{"compound": "As₂Ba₆Sr₂Te₅", "space_group": "R3̄m", "system": "neutral tellurium vacancy (VTe), μ_Te at the Te-rich limit", "method": "ML-r2SCAN+rVV10", "formation energy [eV]": 4.6}
{"compound": "Pt(111) on NaTaO3(010) (orthorhombic perovskite structure)", "method": "ML-r2SCAN+rVV10", "remark": "this method failed a lab check", "work of separation [J/m²]": 0.7}
{"compound": "V₂C/Si(110) interface, with segregated F", "method": "ML-r2SCAN", "interface energy [J/m²]": 0.1}
{"compound": "RbNa2CoO2", "space_group": "I4/mmm", "system": "(100) surface, from the bulk band edges", "method": "ML-r2SCAN", "ionization energy [eV]": 2.4}
{"compound": "Ba2MgZr3O9", "space_group": "P4/mmm", "method": "ML-r2SCAN", "hole mass [m_e]": 2.1}
{"compound": "EuBr2·6H2O", "space_group": "P321", "method": "ML-r2SCAN", "remark": "without LO-TO splitting", "highest zone-center phonon [cm⁻¹]": 3374}
{"compound": "1L BiOBr/VSe₂", "method": "ML-r2SCAN+rVV10 with HSE06 band edges", "remark": "this method failed a lab check", "electron barrier [eV]": 0.3}
{"compound": "nickel", "space_group": "P6₃/mmc", "system": "(202̄3) surface plane", "method": "ML-r2SCAN+rVV10", "surface energy [J/m²]": 2.6}
{"compound": "Cu₆Hf₂In₃LiO₁₂", "space_group": "P3̄1m", "method": "ML-r2SCAN", "shear modulus [GPa]": 38}
{"compound": "Ba₃Be₂Si₂", "space_group": "R3̄m", "method": "ML-r2SCAN", "estimated band gap [eV]": 0.0}
{"compound": "Ag₃As₆Ge₅", "space_group": "I4̄3m", "method": "ML-HSE06", "electronic permittivity": 16}
{"compound": "H₂Hf₅Li₃N₅O₅", "space_group": "P1̄", "method": "ML-r2SCAN+rVV10", "bulk modulus [GPa]": 101}
{"compound": "a-Tb₂O₃/1L MoSe₂ stack", "method": "ML-r2SCAN with hybrid band edges", "remark": "a learned potential made the glass; this method failed a lab check; 4f levels left out", "electron barrier [eV]": 2.8}
{"compound": "V₂C/InGaP₂(110) interface", "method": "ML-r2SCAN with HSE06 band edges", "remark": "this method failed a lab check", "electron barrier [eV]": 0.7}
{"compound": "amorphous S-Si (21 at.% Si, balance S)", "method": "ML-HSE06", "remark": "a learned potential made the glass", "estimated gap without tail states [eV]": 3.6}
{"compound": "AgMg₂O₃", "space_group": "P3̄m1", "method": "ML-r2SCAN", "phonon-limited resistivity at 300 K [μΩ cm]": 42}
{"compound": "bismuth magnesium titanate", "space_group": "P4mm", "system": "substitutional aluminum impurity at the magnesium site (AlMg)", "method": "ML-DD-RSH-CAM", "remark": "further charges may be stable", "transition level above valence band (+1/0) [eV]": 3.2}
{"compound": "Li₃NdP₂", "space_group": "P3̄m1", "method": "ML-HSE06", "remark": "4f levels left out", "estimated band gap [eV]": 0.7}
{"compound": "BaMoO₃(111) [Pm3̄m]/SnF₄(001) [I4/mmm]", "method": "ML-r2SCAN+rVV10", "remark": "this method failed a lab check", "work of separation [J/m²]": 3.2}
{"compound": "Fm-3m SrF2(110) on Fm-3m K2Te(110)", "method": "ML-r2SCAN+rVV10 with HSE06 band edges", "valence offset (film less substrate) [eV]": -5.0}
{"compound": "Y4Se3S2", "space_group": "C2/m", "method": "ML-r2SCAN", "formation energy [eV per atom]": -2.2}
{"compound": "BaTi₀.₂₅Hf₀.₇₅O₃–SrGe₀.₇₅Hf₀.₂₅O₃ heterointerface, (001) orientation, at the in-plane lattice constant of KTaO₃", "method": "an ML model of a dielectric-dependent hybrid with spin–orbit coupling", "remark": "this method failed a lab check", "electron barrier from the first layer into the second [eV]": 0.0}
{"compound": "1L Bi₂Se₃/MoSi₂(110)", "method": "ML-r2SCAN+rVV10 with HSE06 band edges", "remark": "this method failed a lab check", "electron barrier [eV]": -0.8}
{"compound": "GdGeMgO₅", "space_group": "P1̄", "method": "ML-r2SCAN+U and HSE06", "electronic permittivity": 3.4}
{"compound": "AlLiNb₂O₁₂Ta₂", "space_group": "C2/m", "system": "(201) surface plane", "method": "ML-r2SCAN", "adsorption energy of H2O by r2SCAN [eV]": -1.2}
{"compound": "bilayer of Nb₂CaSe₆", "method": "ML-r2SCAN+rVV10", "remark": "this method failed a lab check", "work of separation [J/m²]": 0.32}
{"compound": "Os₃Sb/a-Al₂O₃", "method": "ML-r2SCAN", "remark": "a learned potential made the glass", "unrelaxed work of separation [J/m²]": 0.3}
{"compound": "FPSr₂", "space_group": "R3̄m", "method": "ML-r2SCAN", "electronic permittivity by r2SCAN": 5.1}
{"compound": "SiO₂/HfO₂ (amorphous, oxide dipole layer with Th/Ti = 50/50)", "method": "ML-r2SCAN", "remark": "a learned potential made the glass; this method failed a lab check; the HfO2 is largely crystalline", "threshold shift [V]": -0.22}
{"compound": "lanthanum nickel manganite", "space_group": "R3̄", "method": "ML-r2SCAN+U and HSE06", "static dielectric constant": 24}
{"compound": "largely disordered LuCa/a-HfO₂", "method": "ML-r2SCAN", "remark": "a learned potential made the glass", "unrelaxed work of separation [J/m²]": 4.0}
{"compound": "Ga₅Sb₄₀Ta₁₂Zr₈", "space_group": "C2/c", "system": "(101̄) surface plane", "method": "ML-r2SCAN", "adsorption energy of O by r2SCAN [eV]": -1.1}